ML estimates for materials that may not exist (not first-principles results):

We ran ML-r²SCAN+rVV10 on 1L-MoTe₂ on a NiTe₂ electrode and found that its rigid work of separation is 0.31 J/m2.

When 1L-BiOCl on a Re(10-10) electrode is calculated with ML-r²SCAN+rVV10, the rigid work of separation is 0.64 J/m2.

We ran ML-r²SCAN+rVV10 on 1L-MoTe₂ on a CoSi₂(110) electrode and found that its rigid work of separation is 0.82 J/m2.

We ran ML-r²SCAN+rVV10 on 1L-SnS on a Cr(100) electrode and found that its rigid work of separation is 4.76 J/m2.

When 1L-SnS on a ZrSiSe electrode is calculated with ML-r²SCAN+rVV10, the rigid work of separation is 0.34 J/m2.

We ran ML-r²SCAN+rVV10 on 1L-PdSe₂ on a PdTe₂ electrode and found that its rigid work of separation is 0.30 J/m2.

When monolayer GeS on Ru(0001) is calculated with ML-r²SCAN+rVV10, the rigid work of separation is 2.50 J/m2.

We ran ML-r²SCAN+rVV10 on 1L-Sb₂Te₃ on a TiTe₂ electrode and found that its rigid work of separation is 0.26 J/m2.